Approximate values: calculated results with some random noise added.

At the approximate r2SCAN level, the activation energy of the diffusion coefficient for vacancy-mediated Cr diffusion on the Rh sublattice in Rh (rhodium) is 3.3 eV.
Checked the approximate r2SCAN activation energy of the diffusion coefficient for vacancy-mediated Ni diffusion on the Au sublattice in Au (gold) (remark: 2 of the search's elastic bands or relaxations gave no result, which could hide a lower path) and got about 0.90 eV.
System: vacancy-mediated Re diffusion on the Ta sublattice in bcc tantalum (Im-3m); functional: approximate r2SCAN; activation energy of the diffusion coefficient: 4.57 eV.
We report the approximate r2SCAN activation energy of the diffusion coefficient for Ge migration by the vacancy mechanism in Ni (Fm-3m, fcc, on Ni's site, paired with a vacancy of Ni) as about 2.93 eV.
The entry for vacancy-mediated Nb diffusion on the Co sublattice in hcp cobalt (P63/mmc) records the approximate r2SCAN activation energy of the diffusion coefficient as about 1.83 eV.
Note that the approximate r2SCAN activation energy of the diffusion coefficient for vacancy-mediated Au diffusion on the Mo sublattice in Mo (molybdenum) is about 3.63 eV.
